Surrogate-model predictions

{"compound": "LiI(110) with a Rb2PbCl6(110) overlayer", "method": "ML-estimated r²SCAN+rVV10", "work per unit area to separate the interface into two free surfaces [J m-2]": 0.24}
{"compound": "Pm-3m ZrRh3(110) on Pm-3m HoMg(110)", "method": "ML-estimated r²SCAN+rVV10", "work per unit area to separate the interface into two free surfaces [J m-2]": 4.26}
{"compound": "Pm-3m BaSnO3(110) on P-4m2 AlInAs2(100) [zincblende (110)]", "method": "ML-estimated r²SCAN+rVV10", "work per unit area to separate the interface into two free surfaces [J m-2]": 1.94}
{"compound": "HfS2(0001) with a SnF3(100) overlayer", "method": "ML-estimated r²SCAN+rVV10", "work per unit area to separate the interface into two free surfaces [J m-2]": 0.17}
{"compound": "Mg(0001) with a TmTl(110) overlayer", "method": "ML-estimated r²SCAN+rVV10", "work per unit area to separate the interface into two free surfaces [J m-2]": 1.47}
{"compound": "ThSe2(100) with a SrSe(100) overlayer", "method": "ML-estimated r²SCAN+rVV10", "work per unit area to separate the interface into two free surfaces [J m-2]": 0.3}
{"compound": "LaRu2(111) with an Au(100) overlayer", "method": "ML-estimated r²SCAN+rVV10", "work per unit area to separate the interface into two free surfaces [J m-2]": 2.77}
{"compound": "Zr5Te4(100) with an Al(100) overlayer", "method": "ML-estimated r²SCAN+rVV10", "work per unit area to separate the interface into two free surfaces [J m-2]": 0.68}
{"compound": "Y2C(0001) with a MoB(001) overlayer", "method": "ML-estimated r²SCAN+rVV10", "work per unit area to separate the interface into two free surfaces [J m-2]": 3.43}
{"compound": "I4/mmm Y2BiO2(103) on Cmcm BaCu4S3(011)", "method": "ML-estimated r²SCAN+rVV10", "remark": "this method failed a lab check: work of separation", "work per unit area to separate the interface into two free surfaces [J m-2]": 1.28}
{"compound": "InTe(100) with an Ir(100) overlayer", "method": "ML-estimated r²SCAN+rVV10", "work per unit area to separate the interface into two free surfaces [J m-2]": 2.68}
{"compound": "Pb3O4(100) with an InAs(110) overlayer", "method": "ML-estimated r²SCAN+rVV10", "work per unit area to separate the interface into two free surfaces [J m-2]": 0.69}
{"compound": "PtS(101) with a HfRu(110) overlayer", "method": "ML-estimated r²SCAN+rVV10", "remark": "this method failed a lab check: work of separation", "work per unit area to separate the interface into two free surfaces [J m-2]": 3.13}
{"compound": "Na2Te(111) with a Se(10-10) overlayer", "method": "ML-estimated r²SCAN+rVV10", "work per unit area to separate the interface into two free surfaces [J m-2]": 0.34}
{"compound": "Sn(101) with a V(100) overlayer", "method": "ML-estimated r²SCAN+rVV10", "work per unit area to separate the interface into two free surfaces [J m-2]": 2.8}
{"compound": "Ag2BaS2(10-11) with a TiSi2(001) (Cmcm) overlayer", "method": "ML-estimated r²SCAN+rVV10", "remark": "this method failed a lab check: work of separation", "work per unit area to separate the interface into two free surfaces [J m-2]": 0.97}